Mg(Al) in Al4SnS7 (space group Pmn2_1) was studied in an ML model of the study of a defect (r2SCAN+rVV10, against HSE06's band edges) (remark: further charges may be stable), where its mid-gap defect formation energy in the most favourable chemical-potential limit equals 0.49 eV.

Sn(Ga) in GaP (space group P6_3mc) (at the chemical potential limit most favorable to the defect) was studied in ML-r2SCAN with HSE06 band edges (remark: further charges may be stable), where its midgap formation energy equals 0.53 eV.

S(O) in HfTi3O8 (space group Cm) (at the chemical potential limit most favorable to the defect) was studied in ML-r2SCAN with HSE06 band edges (remark: further charges may be stable), where its midgap formation energy equals 0.90 eV.

H(i) in HgSe (space group P3_221) (at the chemical potential limit most favorable to the defect) was studied in ML-r2SCAN+rVV10 with HSE06 band edges (remark: further charges may be stable), where its midgap formation energy equals 1.19 eV.

F(Se) in BiRhSe (space group P2_13) (at the chemical potential limit most favorable to the defect) was studied in ML-r2SCAN with HSE06 band edges (remark: further charges may be stable), where its midgap formation energy equals 1.32 eV.

Within ML-r2SCAN with HSE06 band edges, Sb(Te) in Tc2Te2O9 (space group P2_1/c) (at the chemical potential limit most favorable to the defect) (remark: further charges may be stable) is found to have a midgap formation energy of 0.90 eV.

Within an ML model of the study of a defect (r2SCAN, against HSE06's band edges), Ir(Cu) in Cu2ZnGeS4 (space group I-42m) (remark: further charges may be stable) is found to have a mid-gap defect formation energy in the most favourable chemical-potential limit of 3.09 eV.

Tl(C) in KC3O5N4H (space group P-1) was studied in an ML model of the study of a defect (r2SCAN, against HSE06's band edges, with one trapped carrier's self-interaction removed) (remark: further charges may be stable), where its mid-gap defect formation energy in the most favourable chemical-potential limit equals 2.49 eV.

Within ML-r2SCAN+rVV10 with HSE06 band edges, Vac(Sr) in Sr2ZnAsP (space group P2_1/m) (at the chemical potential limit most favorable to the defect) (remark: further charges may be stable) is found to have a midgap formation energy of 2.21 eV.

Within ML-r2SCAN with HSE06 band edges, Ga(S) in CuBe2AlS4 (space group I-4) (at the chemical potential limit most favorable to the defect) (remark: further charges may be stable) is found to have a midgap formation energy of 3.67 eV.

Within ML-r2SCAN+rVV10 with HSE06 band edges, La(Ca) in Ca2BiF (space group P2_1/c) (at the chemical potential limit most favorable to the defect) (remark: further charges may be stable) is found to have a midgap formation energy of 0.26 eV.

Bi on Te's site in CuHgInTe3 (space group Cm) was studied in an ML model of the study of a defect (r2SCAN+rVV10, against HSE06's band edges) (remark: further charges may be stable), where its mid-gap defect formation energy in the most favourable chemical-potential limit equals 0.91 eV.

Within an ML model of the study of a defect (r2SCAN+rVV10, against HSE06's band edges, with one trapped carrier's self-interaction removed), Os on Pb's site in BaTePb2S2O3 (space group P1) (remark: further charges may be stable) is found to have a mid-gap defect formation energy in the most favourable chemical-potential limit of 3.20 eV.

K(i) in Al4GeO8 (space group C2/m) was studied in an ML model of the study of a defect (r2SCAN, against HSE06's band edges) (remark: further charges may be stable), where its mid-gap defect formation energy in the most favourable chemical-potential limit equals 2.88 eV.

Ru(C) in Ac(CN2)Cl (space group P2_1/m) was studied in an ML model of the study of a defect (r2SCAN+rVV10, against HSE06's band edges) (remark: further charges may be stable), where its mid-gap defect formation energy in the most favourable chemical-potential limit equals 2.99 eV.

Within ML-r2SCAN with HSE06 band edges, Vac(S) in LiInSiS4 (space group Imma) (at the chemical potential limit most favorable to the defect) (remark: further charges may be stable) is found to have a midgap formation energy of 0.45 eV.

F on S's site in LaPS (space group Pnma) (in the growth that favours it most) was studied in ML-r2SCAN with HSE06 band edges (remark: further charges may be stable), where its midgap formation energy equals 0.42 eV.

Within ML-r2SCAN with HSE06 band edges, Ti(Hf) in TiHfO4 (space group Cm) (at the chemical potential limit most favorable to the defect) (remark: further charges may be stable) is found to have a midgap formation energy of 0.43 eV.

Interstitial Ne in MgZn2Te3 (space group Cc) was studied in an ML model of the study of a defect (r2SCAN+rVV10, against HSE06's band edges) (remark: further charges may be stable), where its mid-gap defect formation energy in the most favourable chemical-potential limit equals 1.52 eV.

F(S) in AgCuAl2S4 (space group I-42m) (at the chemical potential limit most favorable to the defect) was studied in ML-r2SCAN with HSE06 band edges (remark: further charges may be stable), where its midgap formation energy equals 1.98 eV.

Within ML-r2SCAN+rVV10 with HSE06 band edges, Al on Zn's site in CdZnTe2 (space group Cm) (in the growth that favours it most) (remark: further charges may be stable) is found to have a midgap formation energy of 0.08 eV.

Ca(i) in YCuOSe (space group P4/nmm) (at the chemical potential limit most favorable to the defect) was studied in ML-r2SCAN with HSE06 band edges (remark: further charges may be stable), where its midgap formation energy equals 4.72 eV.

Within ML-r2SCAN with HSE06 band edges, Vac(S) in Lu2OS2 (space group P2_1/c) (at the chemical potential limit most favorable to the defect) (remark: further charges may be stable) is found to have a midgap formation energy of 1.11 eV.

Within ML-r2SCAN+rVV10 with HSE06 band edges, Te on Rb's site in CsRbSc4Ag6Te10 (space group Cm) (in the growth that favours it most) (remark: further charges may be stable) is found to have a midgap formation energy of 0.87 eV.